Machine-learning estimates, not calculations

With estimated r2SCAN+rVV10, we obtain for oP10-CrB4(100) on a cubic TiIr3(100) substrate a work of separation of 6.14 J m-2.
With estimated r2SCAN+rVV10, we obtain for Pnma ThS2(100) on Pbcn Rh2S3(100) a work of separation of 0.68 J m-2.
Calculations on AlB2-type ThNi2(10-10) on a L12 ScRh3(100) substrate with estimated r2SCAN+rVV10 yield a work of separation of 5.11 J m-2.
With estimated r2SCAN+rVV10, we obtain for P63/mmc Pm(0001) on R-3c Cr2O3(0001) (remark: this method failed a lab check: work of separation) a work of separation of 2.87 J m-2.